Compound & Method & Remark & Density [g/cm^3] \\
\hline
amorphous Fe64B29C7 & ML-r2SCAN & a learned potential made the glass & 7.0 \\
amorphous 64ZrO2·36BaO & ML-r²SCAN+rVV10 & a learned potential made the glass & 5.3 \\
amorphous Al29Se71 & ML-r²SCAN+rVV10 & a learned potential made the glass & 3.9 \\
amorphous Fe78W9Al4B9 & ML-r2SCAN & a learned potential made the glass & 8.8 \\